Surrogate-model predictions

1. GaAs (gallium monoarsenide), pair made of La at the Ga position and antisite As on the Ga sublattice: ML-estimated HSE binding energy of the complex (positive means attraction) for (As_Ga-La_Ga)^× from As_Ga^× + La_Ga^× 0.27 eV
2. Si (elemental silicon), pair made of Cr at an interstitial site and substitutional P: surrogate HSE binding energy of the complex (positive means attraction) for (P_Si-Cr_i)^•• from P_Si^• + Cr_i^• -0.44 eV
3. alpha-aluminium oxide (space group R-3c), pair made of W at the Al position and Sn at the Al position: surrogate HSE binding energy of the complex (positive means attraction) for (Sn_Al-W_Al)^• from Sn_Al^• + W_Al^× 0.17 eV
4. baddeleyite-type hafnium dioxide, pair made of Nb at the Hf position and B at the Hf position: ML-predicted HSE binding energy of the complex (positive means attraction) for (B_Hf-Nb_Hf)′′′ from B_Hf′′ + Nb_Hf′ -0.02 eV
5. InGaZnO4 (indium gallium zinc oxide) (space group P2/m), pair made of Ta at the In position and La at the Ga position, alloy in an ordered configuration: ML-estimated HSE binding energy of the complex (positive means attraction) for neutral pair from neutral constituents 0.2 eV
6. wurtzite GaN (space group P63mc), B on Ga's site next to interstitial Fe: estimated HSE binding energy of the complex (positive means attraction) for Fermi energy at mid-gap 0.83 eV
7. 4H-carborundum, pair made of O at an interstitial site and S at the Si position: surrogate HSE binding energy of the complex (positive means attraction) for (S_Si-O_i)^•• from S_Si^•• + O_i^× 0.56 eV
8. monoclinic zirconium oxide (space group P21/c), pair made of Ni at an interstitial site and Be at an interstitial site: estimated HSE binding energy of the complex (positive means attraction) for neutral pair from neutral constituents 0.54 eV
9. beta-trisilicon tetranitride (space group P63/m), pair made of Ca at the Si position and B at the Si position: ML-estimated HSE binding energy of the complex (positive means attraction) for (B_Si-Ca_Si)′′ from B_Si′ + Ca_Si′ 0.4 eV
10. ordered Hf0.5Zr0.5O2 (space group Pc), pair made of a native Zr interstitial and B at the Zr position, alloy in an ordered configuration: ML-estimated HSE binding energy of the complex (positive means attraction) for (B_Zr-Zr_i)′′′ from B_Zr′ + Zr_i′′ 1.88 eV
11. bixbyite indium sesquioxide, pair made of a vacancy on the O sublattice and C at the In position: ML-predicted HSE binding energy of the complex (positive means attraction) for (C_In-V_O)^••• from C_In^• + V_O^•• 0.85 eV
12. BN (space group F-43m), C on N's site next to Mn on B's site: ML-predicted HSE binding energy of the complex (positive means attraction) for neutral pair from neutral constituents 2.37 eV